Compound  Space group  System  Functional  Remark  Result
SiPdAu₂  Fm3̄m  (3 3 1) surface  ML-r²SCAN+rVV10  -  electron work function 4.97 eV
Mn₅Nb₄Sc  P4/mmm  -  ML-r²SCAN, quasi-harmonic to first order  -  average linear CTE at 300 K (r2SCAN) 9.3 ppm/K
glassy Ga₁₄Si₉S₇₇ (at.%)  -  -  an ML model of a learned potential  -  dens. 2.21 g/cm3
glassy Si₀.₄₉Y₀.₄₂Ti₀.₀₉O₁.₄₉N₀.₂  -  -  an ML model of a learned potential  -  dens. 3.79 g/cm3
AlGe₂As  Pmm2  arsenic vacancy  ML-HSE06  further charges may be stable  transition level ε(+/0) measured from the VBM 0.24 eV
Pd(001) on a CaO(110) substrate  -  -  ML-r²SCAN+rVV10  this method failed a lab check  ideal work of separation 1.78 J/m2
BaB₂Se₆  C2  selenium-on-boron antisite defect  ML-r²SCAN+rVV10 with HSE06 band edges  further charges may be stable  transition level ε(+/0) measured from the VBM 0.78 eV
Pb(110)/1L ZrS₃ contact  -  -  ML-r²SCAN+rVV10 with HSE06 band edges  this method failed a lab check  n-type SBH 0.06 eV